Machine-learning estimates for real and hypothetical materials:

## Pt2Ge3(100) [Pnma]/ZrO2(100) [Pca21] Schottky contact
ML-r²SCAN+rVV10 with HSE06 band edges results
remark: this method failed a lab check
electron barrier: 1.45 eV

## NbIr(101) [P4/mmm]/Ge2Sb2Te5(0001) [P-3m1] Schottky contact
ML-r²SCAN+rVV10 with HSE06 band edges results
remark: this method failed a lab check
electron barrier: 0.04 eV

## Be(0001) [P63/mmc]/BiScO3(010) [Cc] Schottky contact
ML-r²SCAN+rVV10 with HSE06 band edges results
remark: this method failed a lab check
electron barrier: 0.67 eV

## P63/mmc Ru(10-10) on R-3m KDyS2(0001)
ML-r²SCAN+rVV10 with HSE06 band edges results
remark: this method failed a lab check; 4f levels left out
electron barrier: 2.90 eV

## Im-3m Ra(110) on Pnnm InS(010)
ML-r²SCAN+rVV10 with HSE06 band edges results
remark: this method failed a lab check
electron barrier: 0.55 eV

## Ta2AlC(0001) [P63/mmc]/MnTe(10-10) [P63/mmc] Schottky contact, fit 3
ML-r²SCAN+rVV10 with HSE06 band edges results
remark: this method failed a lab check
electron barrier: 0.88 eV

## PtSi(011) [Pnma]/ZnSiN2(010) [Pna21] Schottky contact
ML-r²SCAN+rVV10 with HSE06 band edges results
remark: this method failed a lab check
electron barrier: 2.30 eV

## Fm-3m Pt(100) on Pmc21 AlInN2(010) [wurtzite (10-10)]
ML-r²SCAN+rVV10 with HSE06 band edges results
remark: this method failed a lab check
electron barrier: 1.07 eV

## Fm-3m Al(110) on Pnma SrCaSn(001)
ML-r²SCAN+rVV10 with HSE06 band edges results
remark: this method failed a lab check
electron barrier: 0.45 eV

## VB(001) [Cmcm]/Sb2Se3(100) [Pnma] Schottky contact
ML-r²SCAN+rVV10 with HSE06 band edges results
remark: this method failed a lab check
electron barrier: 0.51 eV

## Pm-3m YB6(111) on 6H SiC(10-10)
ML-r²SCAN+rVV10 with HSE06 band edges results
remark: this method failed a lab check
electron barrier: 1.47 eV

## ZrH2(101) [I4/mmm]/Si3Ge(110) [P-4m2] [diamond structure (100)] Schottky contact, fit 2
ML-r²SCAN+rVV10 with HSE06 band edges results
remark: this method failed a lab check
electron barrier: 0.37 eV

## Co(10-10) [P63/mmc]/Sc2O3(110) [Ia-3] Schottky contact
ML-r²SCAN+rVV10 with HSE06 band edges results
remark: this method failed a lab check
electron barrier: 2.00 eV

## TaN(11-20) [P-6m2]/Cs2ZrCl6(111) [Fm-3m] Schottky contact
ML-r²SCAN+rVV10 with HSE06 band edges results
remark: this method failed a lab check
electron barrier: 0.43 eV

## Ni3S2(10-11) [R32]/GaN(110) [F-43m] Schottky contact
ML-r²SCAN+rVV10 with HSE06 band edges results
remark: this method failed a lab check
electron barrier: 1.06 eV

## YB12(100) [Fm-3m]/Bi2O2Te(101) [I4/mmm] Schottky contact
ML-r²SCAN+rVV10 with HSE06 band edges results
remark: this method failed a lab check
electron barrier: -0.61 eV